Machine-learning estimates for real and hypothetical materials

SrHg (110) [Pm-3m]/HfMo2 (100) [Fd-3m] stack, coincidence cell 2
functional: ML-r2SCAN+rVV10
work function of SrHg minus that of HfMo2: -0.89 eV

MoO2 (010) [P21/c]/HfN (100) [Fm-3m] stack
functional: ML-r2SCAN+rVV10
work function of MoO2 minus that of HfN: 3.53 eV